{"compound": "Cr1 Pd1 Te6", "space_group": "P-1, no. 2", "system": "migration of the Te vacancy, path: the easiest", "method": "ML-r2SCAN on a learned potential's paths", "activation barrier for hopping [eV]": 0.65}
{"compound": "β-AlGaO3–β-AlxIn1−xGaO3 (x = 0.75) heterointerface grown on β-Al0.25Ga1.75O3(−201)", "method": "an ML model of a dielectric-dependent hybrid with spin–orbit coupling", "remark": "this method failed a lab check", "conduction band offset E_c(β-Al0.75In0.25GaO3) − E_c(β-AlGaO3) [eV]": -0.33}
{"compound": "Ca1 Ir1 K3 O6(21-30) slab", "space_group": "P6_3mc, no. 186", "method": "ML-DFT (PBEsol)", "γ_surf [J m⁻²]": 0.48}
{"compound": "F7 Lu1 Zr1", "space_group": "P2_1, no. 4", "method": "ML-r2SCAN meta-GGA", "electron effective mass m* [m0]": 5.7}
{"compound": "Rb4Mg3O5", "space_group": "C2/c", "system": "at 300 K", "method": "ML-r2SCAN meta-GGA", "κ_lat without phonon-isotope scattering [W/mK]": 1.59}
{"compound": "Ag3Sn contact on c-BN(110)", "method": "ML-r2SCAN meta-GGA", "interfacial energy [J m⁻²]": 3.55}
{"compound": "a-Se-Te-Sb-Si (33 at.% Te, 19 at.% Sb and 11 at.% Si, balance Se)", "method": "ML-r2SCAN+D3", "remark": "a learned potential made the glass", "estimated band gap E_g excluding band-tail states [eV]": 1.33}
{"compound": "Mg4TeS3", "space_group": "R3m", "method": "ML-r2SCAN+rVV10", "electron effective mass m* [m0]": 0.29}